Machine-learning estimates, not calculations

ML-predicted r2SCAN+rVV10 predicts that Co(0001) on Hf-ended SrHfO3(101) (orthorhombic perovskite structure) (remark: this method failed a lab check: a work of adhesion's change between two substrates) has a work of interfacial separation per unit area of 1.67 J m⁻².

ML-predicted r2SCAN+rVV10 gives I-42m Cu2CdGeTe4(001) on P4/nmm ThOSe(001) an interface separation energy of 0.31 J m⁻².

ML-predicted r2SCAN+rVV10 predicts that an Ag (111) coating on MoO3 (100) (molybdite type) (remark: this method failed a lab check: a work of adhesion's change between two substrates) has a work of interfacial separation per unit area of 0.78 J m⁻².

ML-predicted r2SCAN+rVV10 predicts that a CuZn (110) coating on TiO2 (001) (anatase structure) (remark: this method failed a lab check: a work of adhesion's change between two substrates) has a work of interfacial separation per unit area of 0.83 J m⁻².

ML-predicted r2SCAN+rVV10 predicts that I4/mmm Pt2Si(100) on Fm-3m K2SnCl6(110) (remark: this method failed a lab check: work of separation) has an interface separation energy of 0.39 J m⁻².

ML-predicted r2SCAN+rVV10 predicts that rhombohedral NaYS2 (0001) on cubic Ge (100) has an interface separation energy of 0.46 J m⁻².

ML-predicted r2SCAN+rVV10 predicts that cubic FeCo (110) on cubic Mg3NF3 (100) (remark: this method failed a lab check: work of separation) has an interface separation energy of 1.34 J m⁻².

ML-predicted r2SCAN+rVV10 gives Fm-3m VN(100) on R-3m CuRhO2(01-12) (remark: this method failed a lab check: work of separation) an interface separation energy of 1.72 J m⁻².

ML-predicted r2SCAN+rVV10 gives tetragonal TiAl (001) on orthorhombic Sr3As4 (110) (remark: this method failed a lab check: work of separation) an interface separation energy of 2.58 J m⁻².

ML-predicted r2SCAN+rVV10 predicts that Fd-3m LaNi2(110) on P63/mmc Ti2GaN(0001) has an interface separation energy of 3.79 J m⁻².

ML-predicted r2SCAN+rVV10 predicts that I4/mcm CuAl2(211) on P6/mmm Li3N(11-20) (remark: this method failed a lab check: work of separation) has an interface separation energy of 2.15 J m⁻².

ML-predicted r2SCAN+rVV10 gives β-Ta2N (10-10) on hexagonal Sr (0001) an interface separation energy of 2.18 J m⁻².

ML-predicted r2SCAN+rVV10 predicts that fcc Au (111) on cubic Laves phase NdPt2 (110) has an interface separation energy of 2.6 J m⁻².

ML-predicted r2SCAN+rVV10 predicts that cubic PtAl (100) on α-Ta (110) has an interface separation energy of 3.99 J m⁻².

ML-predicted r2SCAN+rVV10 predicts that P63/mmc ZrNi3(10-10) on P63/mmc PtSb(10-10) has an interface separation energy of 2.49 J m⁻².

ML-predicted r2SCAN+rVV10 predicts that orthorhombic Nb2C (011) on fluorite-type NiSi2 (110) has an interface separation energy of 2.59 J m⁻².

ML-predicted r2SCAN+rVV10 predicts that tetragonal MoO2 (001) on trigonal Ti6O (10-10) has an interface separation energy of 4.93 J m⁻².

ML-predicted r2SCAN+rVV10 predicts that orthorhombic ZrPtGe (100) on rhombohedral NaYS2 (10-14) (remark: this method failed a lab check: work of separation) has an interface separation energy of 1.75 J m⁻².

ML-predicted r2SCAN+rVV10 predicts that cubic AuZn (111) on fcc Cu (110) has an interface separation energy of 2.87 J m⁻².

ML-predicted r2SCAN+rVV10 gives cubic CoSi2 (110) on trigonal Ti3O (10-10) an interface separation energy of 3.59 J m⁻².

ML-predicted r2SCAN+rVV10 predicts that cubic Mg3NF3 (100) on PbFCl-type BaHCl (101) has an interface separation energy of 0.85 J m⁻².

ML-predicted r2SCAN+rVV10 predicts that monoclinic V2O5 (001) on tetragonal TeO2 (101) has an interface separation energy of 0.18 J m⁻².

ML-predicted r2SCAN+rVV10 gives CsCl-type NdHg (100) on α-SrTa2O6 (100) (remark: this method failed a lab check: work of separation) an interface separation energy of 1.65 J m⁻².

ML-predicted r2SCAN+rVV10 predicts that bcc Nb (100) on tetragonal InGaP2 (100) [zincblende (110)] (remark: this method failed a lab check: work of separation) has an interface separation energy of 3.58 J m⁻².

ML-predicted r2SCAN+rVV10 gives P63/mmc Ru(0001) on F-43m InP(110) (remark: this method failed a lab check: work of separation) an interface separation energy of 2.9 J m⁻².

ML-predicted r2SCAN+rVV10 predicts that cubic AuZn (100) on tetragonal ZnSnP2 (100) (remark: this method failed a lab check: work of separation) has an interface separation energy of 1.4 J m⁻².

ML-predicted r2SCAN+rVV10 predicts that Pbcn W2C(101) on R-3m RbLuS2(0001) (remark: this method failed a lab check: work of separation) has an interface separation energy of 0.42 J m⁻².

ML-predicted r2SCAN+rVV10 predicts that cubic Laves phase YPt2 (111) on hexagonal BaAgSb (0001) (remark: this method failed a lab check: work of separation) has an interface separation energy of 1.49 J m⁻².

ML-predicted r2SCAN+rVV10 gives rutile RuO2 (100) on orthorhombic CaSO4 (100) (remark: this method failed a lab check: work of separation) an interface separation energy of 0.38 J m⁻².

ML-predicted r2SCAN+rVV10 predicts that rhombohedral Sr2NI (0001) on cubic Rb2SnCl6 (111) has an interface separation energy of 0.15 J m⁻².

ML-predicted r2SCAN+rVV10 predicts that cubic Cu3Au (100) on palmierite-type Sr3V2O8 (01-12) (remark: this method failed a lab check: work of separation) has an interface separation energy of 0.88 J m⁻².

ML-predicted r2SCAN+rVV10 predicts that B20 PdGa (100) on orthorhombic CoAsS (010) (remark: this method failed a lab check: work of separation) has an interface separation energy of 1.28 J m⁻².